Machine-learning estimates, not calculations

Task: estimate the estimated r2SCAN+rVV10 result for a film of ZrIr3(100) (Pm-3m) on HfH2(101) (I4/mmm).
Answer: work of separation W_sep 4.59 J m-2

Q: What does estimated r2SCAN+rVV10 give for a film of MoN(10-11) (P6_3mc) on PtGe2(010) (Pnnm)?
A: The work of separation W_sep is 2.23 J m-2.

Q: What does estimated r2SCAN+rVV10 give for Zr(0001) on LaGaO3(100) (orthorhombic perovskite type) (remark: this method failed a lab check: a work of adhesion's change between two substrates)?
A: The work of separation W_sep is 3.22 J m-2.

Q: What does estimated r2SCAN+rVV10 give for a film of PdSb2(100) (Pa-3) on PtSe2(0001) (P-3m1)?
A: The work of separation W_sep is 0.42 J m-2.